Within ML-r2SCAN+rVV10, the aluminum titanium selenide AlTiSe<sub>3</sub> (#11) (at 300 kelvin) is found to have a median heat-carrier speed of 2.25 km s⁻¹. MgSr2N2 (P-3m1) (at 300 K) was studied in ML-r²SCAN, where its median heat-carrier speed equals 3.09 km s⁻¹. the lithium yttrium actinium sulfide Li<sub>3</sub>Y<sub>2</sub>AcS<sub>6</sub> (#12) (at 300 kelvin) was studied in ML-r²SCAN, where its median heat-carrier speed equals 2.52 km s⁻¹. Within ML-r2SCAN+U, Ni2Ge3O8 (Cmce) (at 300 K) is found to have a median heat-carrier speed of 3.87 km s⁻¹. the chromium titanium oxide Cr<sub>3</sub>TiO<sub>6</sub> (#1) (at 300 kelvin) was studied in ML-r2SCAN+U, where its median heat-carrier speed equals 4.43 km s⁻¹. Zn<sub>2</sub>Ag<sub>2</sub>AsPS<sub>8</sub> (#29) (at 300 kelvin) was studied in ML-r²SCAN, where its median heat-carrier speed equals 1.78 km s⁻¹. Within ML-r²SCAN, C<sub>14</sub>H<sub>11</sub>N<sub>2</sub>O<sub>11</sub>Tb (#2) (at 300 kelvin) is found to have a median heat-carrier speed of 2.50 km s⁻¹. Within ML-r²SCAN, Ag2ZnSiSe2S2 (Pmn21) (at 300 K) is found to have a median heat-carrier speed of 1.58 km s⁻¹. the cesium terbium selenide CsTbSe<sub>2</sub> (#32) (at 300 kelvin) was studied in ML-r2SCAN+rVV10, where its median heat-carrier speed equals 1.55 km s⁻¹. Within ML-r²SCAN, the rubidium magnesium bromide RbMgBr<sub>6</sub> (#2) (at 300 kelvin) is found to have a median heat-carrier speed of 1.33 km s⁻¹. the radium praseodymium zinc oxide RaPr<sub>2</sub>ZnO<sub>5</sub> (#140) (at 300 kelvin) was studied in ML-r²SCAN, where its median heat-carrier speed equals 2.48 km s⁻¹. Within ML-r²SCAN, GeV<sub>2</sub>O<sub>7</sub> (#14) (at 300 kelvin) is found to have a median heat-carrier speed of 2.86 km s⁻¹.